Learned estimates of DFT results for real and hypothetical materials (not simulated directly):

We ran ML-HSE06 on the (10-1) surface of ordered Ba2.5Sr2.5ScS7 (space group P21, monoclinic) (from the bulk band edges) and found that its VBM depth below vacuum is 4.7 eV. When a dicalcium silicide (100)/cubic copper(I) iodide (110) junction is calculated with ML-r2SCAN+rVV10 (remark: this method failed a lab check), the separation work is 1.3 J/m². We ran ML-r²SCAN on the (211) surface of Sc3Zn15IrPt24 (space group P-43m, cubic) and found that its specific surface energy is 1.7 J/m². When a lithium interstitial defect in AgIrO3 (space group P-1, triclinic) is calculated with ML-HSE06 (remark: further charges may be stable), the charge-state transition level (+/0) referenced to the VBM is 1.0 eV. When the β-(InxGa1−x)2O3 (x = 0.25)/β-(AlxGa1−x)2O3 (x = 0.125) interface grown on β-In0.25Ga1.75O3(−201) is calculated with an ML model of a dielectric-dependent hybrid with spin–orbit coupling (remark: this method failed a lab check), the CBM of the second layer relative to the first layer is 0.2 eV. We ran ML-HSE06 on ordered Sr0.5Ca0.5Y2S4 (space group R3m, rhombohedral) and found that its estimated band gap E_g is 3.5 eV. When a neutral vacant aluminum site in MgPtAl5 (space group P4/mmm, tetragonal) (at the Al-rich extreme) is calculated with ML-r²SCAN, the formation enthalpy is 0.5 eV. We ran ML-r²SCAN on Lu2Al4Ni2Ag5Pb2 (space group P21/m, monoclinic) and found that its Drude plasma frequency is 3.9 eV. When Y4C3 (space group I-43d, cubic) (temperature: 300) is calculated with ML-r2SCAN+rVV10, the direction-averaged phonon thermal conductivity of the isotopically pure crystal at 300 K from the Boltzmann transport equation with r2SCAN is 4 W/(m K). We ran ML-r²SCAN on Y2HfScTa2Si3 (space group Pm, monoclinic) and found that its Drude plasma frequency is 2.5 eV. We ran ML-r2SCAN+rVV10 on Ba3As2S8 (space group P21/c, monoclinic) and found that its formation energy from the elements is -1.3 eV per atom. When amorphous Se52Ge38S10 is calculated with ML-r2SCAN+D3 (remark: a learned potential made the glass), the energy of formation is -0.2 eV per atom. We ran ML-r²SCAN on the gallium nitride (000-1)–Sc2Pt interface and found that its areal energy density of the interface is -0.5 J/m². When ordered ZrNb5Al2.5Ga1.5 (space group Pmmm, orthorhombic) is calculated with ML-PBEsol, the bulk resistivity at room temperature is 77 μΩ·cm. We ran ML-r2SCAN+rVV10 on RbPuBaS3 (space group P21/m, monoclinic) and found that its estimated band gap E_g is 0.6 eV. We ran ML-r2SCAN+rVV10 on ScOI (space group C2/m, monoclinic) and found that its G is 20 GPa. When amorphous Ga2O3-Y2O3-SnO2 (26.1 mol% SnO2 and 20.9 mol% Y2O3, balance Ga2O3) is calculated with ML-r2SCAN+rVV10 (remark: a learned potential made the glass), the mass density ρ_m is 5.5 g/cc. When the (001) surface of Y8In2Ga (space group C2/m) is calculated with ML-r²SCAN, the E_vac − E_F is 3.3 eV. When Mn2Co12Si7Mo26Ir (space group Cm) is calculated with ML-r²SCAN, the estimated band gap E_g is 0.0 eV. When BaNiScS3 (space group Cmcm, orthorhombic) is calculated with ML-r²SCAN, the bulk modulus is 64 GPa. We ran ML-r2SCAN+rVV10 on C8H6Au2O3 (space group P21/c, monoclinic) and found that its formation energy from the elements is -0.2 eV per atom. When Sr2Al2Se5 (space group C2/c, monoclinic) is calculated with ML-r2SCAN and r2SCAN+rVV10, the static k value is 10. We ran an ML model of the study of a defect (r2SCAN, against HSE06's band edges) on a substitutional magnesium impurity at the bismuth site in Bi4O4Se3 (space group Amm2, orthorhombic) (remark: further charges may be stable) and found that its formation energy of the defect with the Fermi level at mid-gap, under growth conditions that favour it is 0.9 eV. When Li9MgIn3Cu4Sb8 (space group Ibam, orthorhombic) is calculated with ML-r²SCAN, the formation energy from the elements is -0.4 eV per atom. We ran ML-r2SCAN+rVV10 on a niobium digermanide (0001)/iridium (111) junction (remark: this method failed a lab check) and found that its separation work is 4.8 J/m². When CaAg10Mg2 (space group Fmmm, orthorhombic) is calculated with ML-r²SCAN, the Drude plasma frequency is 5.9 eV. We ran ML-r²SCAN on FeCu4Al5 (space group P4/mmm, tetragonal) and found that its G is 70 GPa. When the Sb impurity in Ta at T = 700 K is calculated with ML-r²SCAN, the segregation free energy at grain boundaries (ΔF_seg) is -0.7 eV. We ran ML-r2SCAN+U on Mg4MnNiPt2O10 (space group P-1, triclinic) (remark: without LO-TO splitting) and found that its top zone-centre optical mode is 658 1/cm. When amorphous Te56As32Se12 is calculated with an ML model of a learned potential, the ρ_mass is 5.3 g/cc. We ran ML-r2SCAN+rVV10 on LiZrON (space group Pmmn) and found that its formation energy from the elements is -2.4 eV per atom. When a neutral vacant oxygen site in Mg6PtO8 (space group Fm-3m, cubic) (at the O-rich extreme) is calculated with ML-r²SCAN, the formation enthalpy is 4.0 eV.